{"formula": "(001)-oriented La4Mn3MoO12 surface", "sg": "P2_1/m", "xc": "ML-r²SCAN", "offset of occupied surface levels above the VB edge [eV]": 0.183}
{"formula": "MgHfO3", "sg": "Pm-3m", "case": "(100) surface", "xc": "ML-r²SCAN", "offset of occupied surface levels above the VB edge [eV]": 0.235}
{"formula": "(110)-oriented CaCu3Si4O12 surface", "sg": "Im-3", "xc": "ML-r²SCAN", "offset of occupied surface levels above the VB edge [eV]": 0.424}
{"formula": "(001)-oriented C14H15F6IrO surface", "sg": "P-1", "xc": "ML-r²SCAN", "offset of occupied surface levels above the VB edge [eV]": 0.154}
{"formula": "(023)-oriented SrTi2O5 surface", "sg": "Cmcm", "xc": "ML-r2SCAN+U", "offset of occupied surface levels above the VB edge [eV]": 0.358}
{"formula": "(0001)-oriented MgZn4Al10O20 surface", "sg": "R3m", "xc": "ML-r²SCAN", "offset of occupied surface levels above the VB edge [eV]": 0.447}
{"formula": "(110)-oriented UAs2 surface", "sg": "Fm-3m", "xc": "ML-r²SCAN", "offset of occupied surface levels above the VB edge [eV]": 0.214}
{"formula": "(100)-oriented Zn2Cr5(PO4)6 surface", "sg": "P-1", "xc": "ML-r²SCAN", "offset of occupied surface levels above the VB edge [eV]": 0.190}